Surrogate-model predictions

Calculations on the magnesium phosphide (110) (Ia-3)/strontium fluoride (110) (Fm-3m) interface with ML-predicted r²SCAN+rVV10 yield an interfacial work of separation of 1.14 J m-2.